glassy Ga–As–Se (17 at.% Ga, 8 at.% As and 75 at.% Se) was studied in ML-r2SCAN+rVV10 (remark: a learned potential made the glass), where its formation energy equals -0.2 eV/atom.